Approximate values from a learned model for known or invented materials (not simulated directly)

BiInTeS2 [P21/m], Pr on Bi's site, in the growth that favours it most; ML-r2SCAN+rVV10 with HSE06 band edges (remark: further charges may be stable); formation energy for E_F in the middle of the band gap 0.26 eV
a-HfO2/Zr3Be interface; ML-DFT-r2SCAN (remark: a learned potential made the glass); W_sep (unrelaxed) 3.67 J m⁻²
bilayer PdAsSe; ML-r2SCAN+rVV10 (remark: this method failed a lab check); work of separation 0.461 J m⁻²
(0001)-oriented Cd1 Pd3 surface [P63/mmc, #194]; ML-RPBE; CO adsorption energy (RPBE) -1.53 eV
(0001)-oriented Ag4 Na1 Ti3 surface [R-3m, #166]; ML-DFT-r2SCAN; vacuum work function 2.53 eV
C3 Cd1 Cu1 Mo2 [Pm, #6]; ML-DFT-r2SCAN; formation energy from the elements 0.02 eV per atom
Ni2RhSi [P4/mbm], (201) surface; an ML model of the study of adsorption in HSE06 (starting from r2SCAN's structures); energy of adsorption of H2O from the Heyd–Scuseria–Ernzerhof (HSE06) functional -0.57 eV
amorphous B50Mo36P14 oxide; ML-r2SCAN+rVV10 (remark: a learned potential made the glass); ΔE_form -2.38 eV per atom
(110)-oriented B10 Co1 Y2 surface [Pbam, #55]; ML-DFT-r2SCAN; E_surf 2.29 J m⁻²
amorphous Si80Sc20 oxide; ML-r2SCAN+rVV10 (remark: a learned potential made the glass); mass per unit volume 2.48 g/cc
In0.25Ga0.75P/In0.1875Ga0.8125As0.875P0.125 on In0.375Ga0.625P(001); ML-HSE06 + spin-orbit coupling (remark: this method failed a lab check); barrier height for electrons going from In0.25Ga0.75P to In0.1875Ga0.8125As0.875P0.125 -0.37 eV
Pd (100) contact to single-layer ZrNCl; ML-r2SCAN+rVV10; W_ad (unrelaxed) 0.57 J m⁻²
Ga2 Ni3 Pt2 [C2/m, #12]; ML-DFT-r2SCAN; ω_p 4.56 eV
RbYS2 (10-11)/VN (100) interface; ML-r2SCAN+rVV10 (remark: this method failed a lab check); work of separation 0.50 J m⁻²
O10 Te2 W1 Y2 [C2/c, #15]; ML-r2SCAN+rVV10; bulk modulus 88 GPa
Na2Li2ThO4 [C2/m]; ML-DFT-r2SCAN; m_h* 3.9 mₑ
VMo3 [P4/mmm], (211) surface; ML-DFT-r2SCAN; vacuum work function 3.96 eV
Al2 Ga2 Ti1 [I4/mmm, #139]; ML-DFT-r2SCAN; estimated energy band gap 0.00 eV
Hg8 Mg1 S12 Zn3 [Fmm2, #42], sulfur on the mercury site; ML-DFT-HSE06 (remark: further charges may be stable); E(0/+) - E_VBM 0.60 eV
Ba1 F5 Tl1 [Pmn21, #31]; ML-DFT-HSE06; estimated energy band gap 4.48 eV
Ge2SeI2 [R-3m], interstitial H; an ML model of the study of a defect (r2SCAN+rVV10, against HSE06's band edges) (remark: further charges may be stable); defect formation energy E_f (E_F at midgap, most favorable chemical potentials) 1.48 eV
amorphous Si28.1Mg6.7La2.2O56.7N6.3; ML-DFT-r2SCAN (remark: a learned potential made the glass); energy of formation per atom -2.75 eV per atom
GaAsSb (50% Sb)–AlGaAs (62.5% Al) heterointerface on GaAs(001); ML-HSE06 + spin-orbit coupling (remark: this method failed a lab check); barrier height for electrons going from GaAs0.5Sb0.5 to Al0.625Ga0.375As 0.09 eV
Ca3BiP [C2/c], (110) surface, from the bulk band edges; ML-r2SCAN+rVV10; ionization potential 3.25 eV